Machine-learning estimates, not calculations

| Formula | System | Method | Migration barrier [eV] |
|---|---|---|---|
| rutile stannic oxide | Pd_i diffusion, q=+1 | estimated r²SCAN | 0.34 |
| 3C-silicon carbide | K–vacancy pair moving on the C sublattice, q=+1 | ML-r²SCAN | 5.12 |